Estimates, from a fitted model

Columns: ML-estimated elastic constant C33 [gigapascals]; ML-estimated formation enthalpy [eV/atom]
PdGe2 = 166 -0.34
Ga2Re = 328 -0.18
CrTe3 (chromium tritelluride) (P6_3/mmc, No. 194) = 62 -0.27
Ce2PtAl4Ge2 = 147 -0.83
SnMo5B2 (I4/mcm) = 371 -0.27
Ca3Mo2O7 = 244 -2.75
YCo2B2C = 284 -0.49
Ca9EuGe4N10 = 155 -0.97
Ho0.4Au0.6VO4 = 208 -2.15
W0.85O0.15Mo3 (R-3m) = 445 -0.05
LiGdF4 (gadolinium lithium fluoride) = 155 -4.03
F6Na2Pt = 56 -2.27
Au5B2Si = 175 0.10
Al0.4Sc0.6N = 368 -1.90
RbSb3 = 26.1 -0.23
Hf0.044Mg0.0374Al0.912C0.0066N = 336 -1.61
K4SnPb2F14 = 54 -2.67
Pr3FeBr11 = 42.3 -1.89
Ba3Si3H2O10 = 102 -2.99
BiRu3 (I4/mcm, No. 140) = 312 0.25
Ca18Se4S17 = 120 -2.35
KAgSO4 = 73 -1.59
CaAl2BrF7 = 99 -3.71
Al0.874Mg0.063NTi0.0063Zr0.0567 = 324 -1.61
SiMo5As2 = 382 -0.31
Ce0.2La0.8 = 48.5 -0.03
HfPbCl6 = 41.2 -1.78
Mo0.57Si1.43Se4 = 41.9 -0.54
YNi2Si2C = 250 -0.63
GeO (germanium(II) oxide) = 58 -1.41
Eu3Mn2Pt6 = 191 -0.85
F2 = 11.0 -0.22